Estimates, from a fitted model

# ML-estimated thermal conductivity κ [W/(m K)]; ML-estimated Debye characteristic temperature [kelvins]; ML-estimated volume per atom [Å^3]; ML-estimated highest phonon frequency [cm⁻¹]; ML-estimated isotropic shear modulus [GPa]
CaPH₃O₅ is 1.56 454 10.31 2900 24
Hf5In2Sb6 is 11.7 251 23.3 200 53
SrMg6In6S16 is 1.57 280 22.4 410 23
GaKTe₂ is 1.27 164 32.2 230 12
In₂Sr₃As₄ is 1.50 237 28.3 220 27
Sb₃Al₅O₁₂ is 5.6 486 12.43 910 56
ReCo₂K₃F₁₃ is 1.40 274 14.66 640 17
CdNdKS₃ is 1.48 228 26.5 300 19